{"formula": "TiCa2GeO6", "sg": "#14", "xc": "ML-r²SCAN", "bulk modulus [GPa]": 198}
{"formula": "Mg8K16Si7GeS32", "sg": "#43", "xc": "ML-r²SCAN", "electronic permittivity": 3.55}
{"formula": "amorphous SiO2/HfO2 with a mixed-oxide dipole layer (75% Gd, 25% La)", "xc": "ML-r²SCAN", "remark": "a learned potential made the glass; this method failed a lab check; the HfO2 is largely crystalline", "threshold shift [V]": -0.506}
{"formula": "a-ZrO2 with a crystalline HfZrN2 metal gate", "xc": "ML-r²SCAN", "remark": "a learned potential made the glass", "unrelaxed work of separation [J/m²]": 2.41}
{"formula": "InAlP2", "sg": "R3m", "case": "neutral Al vacancy, Al-rich", "xc": "ML-r²SCAN", "defect formation energy [eV]": 5.25}
{"formula": "HNO3", "sg": "#14", "case": "substitutional F impurity at the O site", "xc": "an ML model of the study of a defect (r2SCAN, against HSE06's band edges)", "remark": "further charges may be stable", "defect's formation energy in mid-gap, under the growth that favours it [eV]": 1.76}
{"formula": "Bi2CaSe4", "sg": "#63", "xc": "ML-r²SCAN", "electronic permittivity by r2SCAN": 12.9}
{"formula": "Bi4Ba3Cs2", "sg": "#62", "xc": "ML-r²SCAN", "energy of formation [eV per atom]": -0.94}
{"formula": "LiMn2Sn", "sg": "I4/mmm", "case": "(111) surface", "xc": "ML-r²SCAN", "work function [eV]": 3.54}
{"formula": "melt-quenched amorphous Si0.61Al0.34Ta0.05O1.026N0.553", "xc": "ML-r²SCAN", "remark": "a learned potential made the glass", "estimated gap with tail states [eV]": 3.18}
{"formula": "amorphous SiO2/HfO2 with an oxide layer of 50% Dy and 50% In", "xc": "ML-r²SCAN", "remark": "a learned potential made the glass; this method failed a lab check; the HfO2 is largely crystalline", "threshold shift [V]": -0.249}
{"formula": "LaSiIn4", "sg": "#63", "case": "(100) surface plane", "xc": "an ML model of the study of adsorption in HSE06+D4 (starting from r2SCAN's structures)", "adsorption energy of H by HSE06+D4 [eV]": -0.17}
{"formula": "K2SnCl6(111)/CdCl2(0001) junction", "xc": "ML-r2SCAN+rVV10 with HSE06 band edges", "valence offset (film less substrate) [eV]": 0.99}
{"formula": "AlGaAs2(001)/Zr2Rh interface", "xc": "ML-r2SCAN with HSE06 band edges", "remark": "this method failed a lab check", "electron barrier [eV]": 0.73}
{"formula": "CaBa3O4", "sg": "#38", "xc": "ML-r²SCAN", "hole mass [m_e]": 1.24}
{"formula": "CdNi4Er", "sg": "#216", "case": "(110) surface plane", "xc": "ML-r²SCAN", "work function [eV]": 4.01}